Values estimated by a neural network for possibly hypothetical materials (not calculations):

## Sr<sub>4</sub>Mn<sub>3</sub>O<sub>7</sub>(AlO<sub>3</sub>) (space group Amm2)
ML-r2SCAN+U results
linear pressure coefficient of E<sub>g</sub>: 8 meV/GPa

## Mg<sub>5</sub>(BO<sub>3</sub>)<sub>3</sub>F (space group Pnma), B-site Sn, Δμ at the growth limit of lowest defect ΔH<sub>f</sub>
ML-r2SCAN with HSE06 band edges results
remark: further charges may be stable
defect formation energy at the valence band maximum (q = 0): 3.42 eV

## Ti8CaPt3 (space group P4/mmm)
ML-r²SCAN results
bulk resistivity × electron mean free path: 16.4 ×10⁻¹⁶ Ω m²

## RbErCdSe<sub>3</sub> (space group Cmcm), temperature: 300 K
ML-r2SCAN+rVV10 results
coherence contribution to lattice thermal conductivity in percent: 6.8